ML-r2SCAN+rVV10 gives Sb2SeO2 in R-3m a compression modulus of 46.6 GPa.